Nb$_{3}$Rh on a GaN (0001) substrate was studied in ML-r2SCAN with HSE06 band edges (remark: this method failed a lab check), where its electron barrier equals 0.60 eV. Within ML-r2SCAN with HSE06 band edges, NbRh on an AlGaSb$_{2}$ (110) substrate (remark: this method failed a lab check) is found to have an electron barrier of 0.45 eV. Within ML-r2SCAN with HSE06 band edges, PdAs$_{2}$ on an InAlP$_{2}$ (001) substrate (remark: this method failed a lab check) is found to have an electron barrier of 1.32 eV. Within ML-r2SCAN with HSE06 band edges, SrSi on a GaAs (100) substrate (remark: this method failed a lab check) is found to have an electron barrier of 0.41 eV. Within ML-r2SCAN with HSE06 band edges, GdSi$_{2}$ on a diamond (110) substrate (remark: this method failed a lab check; 4f levels left out) is found to have an electron barrier of 4.24 eV. PdTe on a Ga$_{2}$AsSb (110) substrate was studied in ML-r2SCAN with HSE06 band edges (remark: this method failed a lab check), where its electron barrier equals 0.31 eV. ScAs on diamond(001) was studied in ML-r2SCAN with HSE06 band edges (remark: this method failed a lab check), where its electron barrier equals 4.24 eV. Within ML-r2SCAN with HSE06 band edges, ReB$_{2}$ on an AlGaN$_{2}$ (0001) substrate (remark: this method failed a lab check) is found to have an electron barrier of 0.71 eV. Au$_{3}$In on a GaAs (100) substrate was studied in ML-r2SCAN with HSE06 band edges (remark: this method failed a lab check), where its electron barrier equals 0.82 eV. Within ML-r2SCAN with HSE06 band edges, Au$_{3}$In on a GaN (000$\bar{1}$) substrate (remark: this method failed a lab check) is found to have an electron barrier of 1.98 eV. Within ML-r2SCAN with HSE06 band edges, Nb$_{3}$In on a β-Ga$_{2}$O$_{3}$ (001) substrate (remark: this method failed a lab check) is found to have an electron barrier of 0.23 eV. Within ML-r2SCAN with HSE06 band edges, AgZn on an O-terminated diamond (100) substrate (remark: this method failed a lab check) is found to have an electron barrier of 3.33 eV. Au$_{2}$Bi on an AlGaN$_{2}$ (0001) substrate was studied in ML-r2SCAN with HSE06 band edges (remark: this method failed a lab check), where its electron barrier equals 1.57 eV. Eu on a GaSb (110) substrate was studied in ML-r2SCAN with HSE06 band edges (remark: this method failed a lab check), where its electron barrier equals 0.33 eV. Within ML-r2SCAN with HSE06 band edges, SrGe on a GaN (0001) substrate (remark: this method failed a lab check) is found to have an electron barrier of 0.41 eV. Li on 3C-SiC(001) was studied in ML-r2SCAN with HSE06 band edges (remark: this method failed a lab check), where its electron barrier equals 0.42 eV.